{"formula": "a-Si₀.₅₆Al₀.₂₈Y₀.₁₆O₁.₂₉N₀.₃₂", "xc": "an ML model of a learned potential", "mass per unit volume [g/cm^3]": 3.09}
{"formula": "a-Ge₅₅Te₂₂Se₂₃ (at.%)", "xc": "an ML model of a learned potential", "mass per unit volume [g/cm^3]": 5.00}
{"formula": "amorphous Te41Al30Mg29 oxide", "xc": "an ML model of a learned potential", "mass per unit volume [g/cm^3]": 3.94}
{"formula": "a-Si₆As₁₀Te₄₃Se₄₁ (at.%)", "xc": "an ML model of a learned potential", "mass per unit volume [g/cm^3]": 4.75}
{"formula": "a-Si₀.₄₁Al₀.₂₈Sr₀.₂₅Y₀.₀₆O₀.₈₉N₀.₄₆", "xc": "an ML model of a learned potential", "mass per unit volume [g/cm^3]": 3.45}
{"formula": "a-SiO₂–Y₂O₃–La₂O₃ (63 mol% SiO₂, 21.2 mol% Y₂O₃, 15.8 mol% La₂O₃)", "xc": "an ML model of a learned potential", "mass per unit volume [g/cm^3]": 4.32}
{"formula": "a-Si₈Sb₉Te₂₉Se₅₄ (at.%)", "xc": "an ML model of a learned potential", "mass per unit volume [g/cm^3]": 4.68}
{"formula": "a-Sc₂O₃–SrO–SiO₂ (25 mol% Sc₂O₃, 43.7 mol% SrO, 31.2 mol% SiO₂)", "xc": "an ML model of a learned potential", "mass per unit volume [g/cm^3]": 3.76}